Surrogate-model predictions

A complex of Y in place of one Zr atom and a Zr_O substitution in monoclinic ZrO2 (P21/c) was studied in ML-HSE06 (remark: shallow levels aren't counted), where its 0/-1 level, VBM-referenced equals 4.06 eV.
Within ML-HSE06, Be substituting for Si next to Zn at a C site in 4H-SiC (remark: shallow levels aren't counted) is found to have an energy of the 0/-1 transition above the valence band top of 1.35 eV.
Within estimated HSE06, sodium at a silicon site next to a vacancy on the nitrogen site in orthorhombic Si2N2O (remark: shallow levels aren't counted) is found to have a -3/-4 thermodynamic level (from VBM) of 6.17 eV.
Within estimated HSE06, a nearest-neighbor pair of substitutional silicon on the nitrogen sublattice and lithium in place of one boron atom in hexagonal BN (remark: shallow levels aren't counted) is found to have a position of the +3/+2 level above the VBM of 1.52 eV.
Within ML-estimated HSE06, substitutional lanthanum on the gallium sublattice paired with lithium substituting for gallium in wurtzite GaN (remark: shallow levels aren't counted) is found to have a transition level above valence band (-1/-2) of 1.52 eV.
Te substituting for O next to B at a site normally held by Si in α-quartz SiO2 was studied in surrogate HSE06 (remark: shallow levels aren't counted), where its ε(+1/0) referenced to the valence band edge equals 2.67 eV.
Within surrogate HSE06, the first-neighbour pair formed by Ta occupying one Al site and the P_O substitutional defect in rhombohedral perovskite LaAlO3 (remark: shallow levels aren't counted) is found to have a thermodynamic charge transition level (0/-1) from the valence band of 4.93 eV.
Y on the Zr site beside Ba in place of one Zr atom in Hf0.5Zr0.5O2 in hafnia's polar orthorhombic form, with Hf and Zr in alternate (001) planes was studied in surrogate HSE06 (remark: shallow levels aren't counted), where its +2/+1 ionization level above the VBM equals 0.43 eV.
A single Ni interstitial as a nearest neighbour of Zn on the Ga sublattice in β-Ga2O3 was studied in ML-estimated HSE06 (remark: shallow levels aren't counted), where its energy of the +1/0 transition above the valence band top equals 3.02 eV.
Within ML-predicted HSE06, Ca in place of one In atom paired with Ge in place of one In atom in bixbyite In2O3 (Ia-3) (remark: shallow levels aren't counted) is found to have a transition level above valence band (+1/0) of 0.47 eV.
A complex of Y replacing a Mo atom and Zn substituting for Mo in 2H-MoS2 (P63/mmc) was studied in ML-HSE06 (remark: shallow levels aren't counted), where its -2/-3 ionization level above the VBM equals 1.3 eV.
Within ML-HSE06, interstitial chlorine beside a sodium atom occupying an yttrium site in bixbyite Y2O3 (remark: shallow levels aren't counted) is found to have a transition level above valence band (+1/0) of 0.83 eV.
The Zr_In-C_i complex in zinc-blende InP was studied in ML-HSE06 (remark: shallow levels aren't counted), where its location of ε(+2/+1) above the valence band edge equals 0.18 eV.
One Au atom in place of a host Si atom next to substitutional Pd on the Si site in diamond cubic Si (Fd-3m) was studied in ML-estimated HSE06 (remark: shallow levels aren't counted), where its transition level above valence band (0/-1) equals 0.6 eV.
The Nb_Cu substitutional defect and Ni at an interstitial site side by side in Cu2O (Pn-3m) was studied in estimated HSE06 (remark: shallow levels aren't counted), where its ε(+2/+1) referenced to the valence band edge equals 0.92 eV.
Nb on the Hf sublattice directly beside one La atom in place of a host Hf atom in polar orthorhombic HfO2 was studied in surrogate HSE06 (remark: shallow levels aren't counted), where its transition level above valence band (+2/+1) equals 0.45 eV.
Within surrogate HSE06, a single N atom replacing O next to Ba at a site normally held by La in hexagonal La2O3 (P-3m1) (remark: shallow levels aren't counted) is found to have a thermodynamic -1/-2 level above the valence band of 2.54 eV.
Ca on Sc's site next to N on O's site in bixbyite Sc2O3 was studied in ML-HSE06 (remark: shallow levels aren't counted), where its transition level above valence band (0/-1) equals 2.32 eV.
Ni at an interstitial site directly beside an interstitial H atom in wurtzite ZnO was studied in ML-estimated HSE06 (remark: shallow levels aren't counted), where its energy of the +3/+2 transition above the valence band top equals 0.4 eV.
The As_Ge-S_O pair in quartz-type GeO2 was studied in surrogate HSE06 (remark: shallow levels aren't counted), where its transition level above valence band (+3/+1) equals 0.6 eV.
A complex of substitutional Ge on the Al sublattice and a K_Al substitution in wurtzite AlN was studied in ML-HSE06 (remark: shallow levels aren't counted), where its 0/-1 thermodynamic level (from VBM) equals 1.56 eV.
Within ML-estimated HSE06, Zn substituting for Si and substitutional Ca on the Si site side by side in beta-Si3N4 (P63/m) (remark: shallow levels aren't counted) is found to have a transition level for -1/-2 relative to the VBM of 1.72 eV.
A vacancy left by a missing Al atom adjacent to a single Ni interstitial in sapphire (Al2O3) was studied in ML-predicted HSE06 (remark: shallow levels aren't counted), where its E(+2/+1) − E_VBM equals 0.96 eV.
A nearest-neighbor pair of Zn at a Sn site and Hf replacing a Sn atom in cassiterite (SnO2) was studied in ML-HSE06 (remark: shallow levels aren't counted), where its ε(+1/0) above the valence band maximum equals 0.39 eV.
Within estimated HSE06, substitutional Sb on the Ti sublattice beside a Li atom occupying a Ti site in rutile TiO2 (P42/mnm) (remark: shallow levels aren't counted) is found to have a position of the 0/-2 level above the VBM of 0.8 eV.
The nearest-neighbour configuration of Cr at an interstitial site and a vacant W site in 2H-WSe2 (P63/mmc) was studied in ML-HSE06 (remark: shallow levels aren't counted), where its energy of the 0/-1 transition above the valence band top equals 0.58 eV.
Within ML-predicted HSE06, a complex of substitutional nitrogen on the antimony sublattice and an extra, interstitial cobalt atom in GaSb-I (remark: shallow levels aren't counted) is found to have a 0/-1 ionization level above the VBM of 0.7 eV.
Within ML-predicted HSE06, the complex formed by a substitutional vanadium impurity at the Ge site and the Ni interstitial in zinc-blende Si₀.₅Ge₀.₅ (an ordered alloy) (remark: shallow levels aren't counted) is found to have an acceptor ionization energy (-/0) of 0.51 eV.
Within ML-estimated HSE06, the first-neighbour pair formed by Ge occupying one Zr site and a single Be atom replacing Si in ZrSiO4 (I41/amd) (remark: shallow levels aren't counted) is found to have a ε(-2/-4) − E_V of 5.33 eV.
Within ML-predicted HSE06, one Sc atom in place of a host In atom and Al at a site normally held by Ga on neighbouring sites in crystalline InGaZnO4, with Ga and Zn ordered in rows (remark: shallow levels aren't counted) is found to have a ε(+1/0) referenced to the valence band edge of 0.03 eV.
Within surrogate HSE06, a complex of the C vacancy and the Sc_C substitutional defect at nearest-neighbour separation in cubic diamond (C) (remark: shallow levels aren't counted) is found to have a (-1/-2) level measured from the valence band maximum of 3.41 eV.
A pair made of a vanadium interstitial and a Cu interstitial in tetragonal SrTiO3 (I4/mcm, No. 140) was studied in ML-predicted HSE (remark: shallow levels aren't counted), where its transition level ε(5+/4+) measured from the VBM equals 1.36 eV.